ML estimates for real and hypothetical materials (not calculations)

Calculations on Po₃S₂Sr₆Te₃Zn₂ (#82) with ML-DFT-r2SCAN yield an in-plane (ab) electron effective mass of 0.32 m_0.
Calculations on BiGaO₃ (bismuth gallium oxide) (#194) with ML-DFT-r2SCAN yield an in-plane (ab) electron effective mass of 0.37 m_0.
With ML-r²SCAN+rVV10, we obtain for In₂MgO₂Se₂ (#166) an in-plane (ab) electron effective mass of 0.182 m_0.
With ML-DFT-r2SCAN, we obtain for B₃LiN₂O₂ (#115) an in-plane (ab) electron effective mass of 0.56 m_0.